| Compound | Space group | System | Functional | Remark | (0/1−) acceptor level above the valence band [eV] |
|---|---|---|---|---|---|
| ordered Cd0.2Zn0.8Te0.8S0.2 | Imm2 | Li_Cd center | ML-DD-RSH-CAM | further charges may be stable | 0.03 |